Machine-learning estimates, not calculations

NbB2(0001) (P6/mmm)/LaMg3(110) (Fm-3m) interface; ML-estimated r²SCAN+rVV10; work of separation (WoS): 3.36 J m⁻²
NdTe(100) (Fm-3m)/TiO(20-1) (C2/m) interface; ML-estimated r²SCAN+rVV10; work of separation (WoS): 1.29 J m⁻²
Im-3m Na(100) on Pnma Pt2Ge3(100); ML-estimated r²SCAN+rVV10; work of separation (WoS): 1.4 J m⁻²
I-42d ZnSnAs2(110) on R-3m CuAlO2(01-12); ML-estimated r²SCAN+rVV10; work of separation (WoS): 0.69 J m⁻²
CoAl(110)/baddeleyite-type ZrO2(001); ML-estimated r²SCAN+rVV10 (remark: this method failed a lab check: a work of adhesion's change between two substrates); interfacial cleavage energy: 1.58 J m⁻²
ScTe(10-13) (P63/mmc)/YGa2(0001) (P6/mmm) interface; ML-estimated r²SCAN+rVV10; work of separation (WoS): 1.77 J m⁻²
P63/mmc Er(10-11) on Fm-3m ZrN(100); ML-estimated r²SCAN+rVV10; work of separation (WoS): 2.41 J m⁻²
Ra(100) (Im-3m)/ZrSi2(001) (Cmcm) interface; ML-estimated r²SCAN+rVV10; work of separation (WoS): 1.09 J m⁻²
Sm(0001) (P63/mmc)/Pd2Si(0001) (P-62m) interface; ML-estimated r²SCAN+rVV10; work of separation (WoS): 3.42 J m⁻²
ScPt(111) (Pm-3m)/LaMg2(111) (Fd-3m) interface; ML-estimated r²SCAN+rVV10; work of separation (WoS): 2.63 J m⁻²
Fe(110) (Im-3m)/AlSb(110) (F-43m) interface; ML-estimated r²SCAN+rVV10 (remark: this method failed a lab check: work of separation); work of separation (WoS): 2.25 J m⁻²
RuAl(110)/B-terminated ReB2(0001); ML-estimated r²SCAN+rVV10 (remark: this method has passed no lab check, and failed one on pairs that react); interfacial cleavage energy: 3.74 J m⁻²
TiGe2(010) (Fddd)/ScNiBi(110) (F-43m) interface; ML-estimated r²SCAN+rVV10 (remark: this method failed a lab check: work of separation); work of separation (WoS): 2.03 J m⁻²
Mg(0001)/RuSi(110); ML-estimated r²SCAN+rVV10 (remark: this method has passed no lab check, and failed one on pairs that react); interfacial cleavage energy: 2.26 J m⁻²
CoPt(001) (P4/mmm)/Ba3SnO(110) (Pm-3m) interface; ML-estimated r²SCAN+rVV10; work of separation (WoS): 1.3 J m⁻²
MnIr(110) (P4/mmm)/InTe(100) (Fm-3m) interface; ML-estimated r²SCAN+rVV10; work of separation (WoS): 2.12 J m⁻²